Surrogate-model predictions

ML-predicted r2SCAN+rVV10 gives CoAl(110) on B-ended W2B(001) (CuAl2 structure) (remark: this method has passed no lab check, and failed one on pairs that react) a work of separation of 4.3 J/m².
ML-predicted r2SCAN+rVV10 predicts that rhombohedral Bi (0001) grown on cubic CoGa (110) has a work of separation of 1.2 J/m².
ML-predicted r2SCAN+rVV10 gives P63/mmc Ru(10-11) on Pm-3m PrMg(111) a work of separation of 3.7 J/m².
ML-predicted r2SCAN+rVV10 gives B2 TbMg (100) grown on trigonal SrMg2N2 (0001) (remark: this method failed a lab check: work of separation) a work of separation of 1.6 J/m².
ML-predicted r2SCAN+rVV10 gives cubic Nb3Pt (110) grown on cubic ScB12 (110) a work of separation of 5.7 J/m².
ML-predicted r2SCAN+rVV10 gives I41/amd WB(112) on Fm-3m Li2S(110) (remark: this method failed a lab check: work of separation) a work of separation of 1.2 J/m².
ML-predicted r2SCAN+rVV10 predicts that rhombohedral LiCoO2 (0001) grown on orthorhombic Na2PtO2 (011) has a work of separation of 1.7 J/m².
ML-predicted r2SCAN+rVV10 gives rhombohedral Pt3Te4 (0001) grown on rhombohedral Y2C (0001) a work of separation of 2.2 J/m².
ML-predicted r2SCAN+rVV10 predicts that tetragonal W2B (211) grown on tetragonal AlInP2 (001) [zincblende (100)] (remark: this method failed a lab check: work of separation) has a work of separation of 2.3 J/m².
ML-predicted r2SCAN+rVV10 gives tetragonal Zr2Ni (110) grown on orthorhombic Sr2Si (100) (remark: this method failed a lab check: work of separation) a work of separation of 1.8 J/m².
ML-predicted r2SCAN+rVV10 gives monoclinic ZrTe3 (001) grown on cubic CoGa (110) a work of separation of 1.4 J/m².
ML-predicted r2SCAN+rVV10 gives tetragonal Ta2Si (112) grown on rhombohedral SnSb2Te4 (0001) (remark: this method failed a lab check: work of separation) a work of separation of 2.1 J/m².
ML-predicted r2SCAN+rVV10 gives hexagonal CuScO2 (11-20) grown on cubic KMgF3 (100) a work of separation of 1.1 J/m².
ML-predicted r2SCAN+rVV10 gives spinel Mg2GeO4 (111) grown on trigonal BaZnO2 (0001) a work of separation of 2.1 J/m².
ML-predicted r2SCAN+rVV10 predicts that P-3m1 MgBr2(0001) on Pnna BiTaO4(010) has a work of separation of 0.2 J/m².
ML-predicted r2SCAN+rVV10 predicts that tetragonal ZrS (001) grown on rhombohedral Sb (01-15) has a work of separation of 0.6 J/m².